## β-(AlₓGa₁₋ₓ)₂O₃ (x = 0.25)/β-Al₀.₇₅In₀.₅Ga₀.₇₅O₃ on a (2̄01) β-In₀.₅Ga₁.₅O₃ substrate
an ML model of a dielectric-dependent hybrid + SOC results
remark: this method failed a lab check
valence-band edge of β-Al₀.₅Ga₁.₅O₃ above that of β-Al₀.₇₅In₀.₅Ga₀.₇₅O₃: -0.1 eV

## β-(AlₓGa₁₋ₓ)₂O₃ (x = 0.375)/β-(AlₓGa₁₋ₓ)₂O₃ (x = 0.75) on a (010) β-Ga₂O₃ substrate
an ML model of a dielectric-dependent hybrid + SOC results
remark: this method failed a lab check
valence-band edge of β-Al₀.₇₅Ga₁.₂₅O₃ above that of β-Al₁.₅Ga₀.₅O₃: 0.2 eV

## SrₓPb₁₋ₓTiO₃ (x = 0.5)/KTaₓNb₁₋ₓO₃ (x = 0.5) on a (001) NdGaO₃ substrate
an ML model of a dielectric-dependent hybrid + SOC results
remark: this method failed a lab check
valence-band edge of Sr₀.₅Pb₀.₅TiO₃ above that of KTa₀.₅Nb₀.₅O₃: 1.3 eV

## BaSnₓTi₁₋ₓO₃ (x = 0.25)/KTaₓNb₁₋ₓO₃ (x = 0.75) on a (001) YSc₀.₂₅In₀.₇₅O₃ substrate
an ML model of a dielectric-dependent hybrid + SOC results
remark: this method failed a lab check
valence-band edge of BaSn₀.₂₅Ti₀.₇₅O₃ above that of KTa₀.₇₅Nb₀.₂₅O₃: 0.0 eV

## PbHfₓTi₁₋ₓO₃ (x = 0.75)/NaSbO₃ on a (001) CaSnO₃ substrate
an ML model of a dielectric-dependent hybrid + SOC results
remark: this method failed a lab check
valence-band edge of PbHf₀.₇₅Ti₀.₂₅O₃ above that of NaSbO₃: 1.7 eV

## β-AlGaO₃/β-(InₓGa₁₋ₓ)₂O₃ (x = 0.125) on a (010) β-AlIn₀.₂₅Ga₀.₇₅O₃ substrate
an ML model of a dielectric-dependent hybrid + SOC results
remark: this method failed a lab check
valence-band edge of β-AlGaO₃ above that of β-In₀.₂₅Ga₁.₇₅O₃: 0.0 eV

## LaGaₓSc₁₋ₓO₃ (x = 0.75)/NaNbₓSb₁₋ₓO₃ (x = 0.5) on a (001) K₀.₅Ag₀.₅Nb₀.₇₅Sb₀.₂₅O₃ substrate
an ML model of a dielectric-dependent hybrid + SOC results
remark: this method failed a lab check
valence-band edge of LaGa₀.₇₅Sc₀.₂₅O₃ above that of NaNb₀.₅Sb₀.₅O₃: 0.3 eV

## β-In0.25Ga1.75O3/β-Al0.25In0.25Ga1.5O3 on β-Al0.75Ga1.25O3(010)
an ML model of a dielectric-dependent hybrid + SOC results
remark: this method failed a lab check
valence-band edge of β-In₀.₂₅Ga₁.₇₅O₃ above that of β-Al₀.₂₅In₀.₂₅Ga₁.₅O₃: 0.0 eV

## PbSnO₃/SrTiO₃ on a (001) Ba₀.₅Ca₀.₅TiO₃ substrate
an ML model of a dielectric-dependent hybrid + SOC results
remark: this method failed a lab check
valence-band edge of PbSnO₃ above that of SrTiO₃: 0.3 eV

## SrZrO₃/KₓNa₁₋ₓSbO₃ (x = 0.5) on a (001) PbZr₀.₅Ti₀.₅O₃ substrate
an ML model of a dielectric-dependent hybrid + SOC results
remark: this method failed a lab check
valence-band edge of SrZrO₃ above that of K₀.₅Na₀.₅SbO₃: 0.0 eV

## LaScO3/BiGa0.5Y0.5O3 on KNbO3(001)
an ML model of a dielectric-dependent hybrid + SOC results
remark: this method failed a lab check
valence-band edge of LaScO₃ above that of BiGa₀.₅Y₀.₅O₃: -0.9 eV

## PbHfO3/BaTiO3 on SrSnO3(001)
an ML model of a dielectric-dependent hybrid + SOC results
remark: this method failed a lab check
valence-band edge of PbHfO₃ above that of BaTiO₃: 0.6 eV

## BaTi0.5Ge0.5O3/SrSnO3 on LaYO3(001)
an ML model of a dielectric-dependent hybrid + SOC results
remark: this method failed a lab check
valence-band edge of BaTi₀.₅Ge₀.₅O₃ above that of SrSnO₃: 0.8 eV

## CaSnO3/Sr0.5Pb0.5Hf0.25Ti0.75O3 on SrTiO3(001)
an ML model of a dielectric-dependent hybrid + SOC results
remark: this method failed a lab check
valence-band edge of CaSnO₃ above that of Sr₀.₅Pb₀.₅Hf₀.₂₅Ti₀.₇₅O₃: -1.9 eV

## β-(InₓGa₁₋ₓ)₂O₃ (x = 0.125)/β-Al₁.₂₅In₀.₂₅Ga₀.₅O₃ on a (001) β-Al₀.₂₅Ga₁.₇₅O₃ substrate
an ML model of a dielectric-dependent hybrid + SOC results
remark: this method failed a lab check
valence-band edge of β-In₀.₂₅Ga₁.₇₅O₃ above that of β-Al₁.₂₅In₀.₂₅Ga₀.₅O₃: 0.2 eV

## β-Al1.25Ga0.75O3/β-AlScO3 on β-Al0.5Ga1.5O3(−201)
an ML model of a dielectric-dependent hybrid + SOC results
remark: this method failed a lab check
valence-band edge of β-Al₁.₂₅Ga₀.₇₅O₃ above that of β-AlScO₃: -0.1 eV

## β-In0.25Ga1.75O3/β-Lu0.75In0.5Ga0.75O3 on β-Al0.25In0.25Ga1.5O3(001)
an ML model of a dielectric-dependent hybrid + SOC results
remark: this method failed a lab check
valence-band edge of β-In₀.₂₅Ga₁.₇₅O₃ above that of β-Lu₀.₇₅In₀.₅Ga₀.₇₅O₃: -0.4 eV

## BaSnO₃/BaₓPb₁₋ₓHfO₃ (x = 0.5) on a (001) GdScO₃ substrate
an ML model of a dielectric-dependent hybrid + SOC results
remark: this method failed a lab check
valence-band edge of BaSnO₃ above that of Ba₀.₅Pb₀.₅HfO₃: -1.2 eV

## β-AlGaO3/β-Sc2O3 on β-Al0.25Ga1.75O3(001)
an ML model of a dielectric-dependent hybrid + SOC results
remark: this method failed a lab check
valence-band edge of β-AlGaO₃ above that of β-Sc₂O₃: -0.1 eV

## β-Al₁.₂₅In₀.₅Ga₀.₂₅O₃/β-(InₓGa₁₋ₓ)₂O₃ (x = 0.125) on a (010) β-Al₀.₂₅In₀.₂₅Ga₁.₅O₃ substrate
an ML model of a dielectric-dependent hybrid + SOC results
remark: this method failed a lab check
valence-band edge of β-Al₁.₂₅In₀.₅Ga₀.₂₅O₃ above that of β-In₀.₂₅Ga₁.₇₅O₃: -0.1 eV

## SrHfO₃/BaₓPb₁₋ₓTiO₃ (x = 0.5) on a (001) CaHfO₃ substrate
an ML model of a dielectric-dependent hybrid + SOC results
remark: this method failed a lab check
valence-band edge of SrHfO₃ above that of Ba₀.₅Pb₀.₅TiO₃: -1.4 eV

## β-AlGaO₃/β-(AlₓGa₁₋ₓ)₂O₃ (x = 0.75) on a (2̄01) β-Ga₂O₃ substrate
an ML model of a dielectric-dependent hybrid + SOC results
remark: this method failed a lab check
valence-band edge of β-AlGaO₃ above that of β-Al₁.₅Ga₀.₅O₃: 0.2 eV

## PbTiO3/Sr0.5Pb0.5SnO3 on K0.5Na0.5NbO3(001)
an ML model of a dielectric-dependent hybrid + SOC results
remark: this method failed a lab check
valence-band edge of PbTiO₃ above that of Sr₀.₅Pb₀.₅SnO₃: 0.6 eV

## SrHfO3/KTa0.75Nb0.25O3 on BaSnO3(001)
an ML model of a dielectric-dependent hybrid + SOC results
remark: this method failed a lab check
valence-band edge of SrHfO₃ above that of KTa₀.₇₅Nb₀.₂₅O₃: -0.5 eV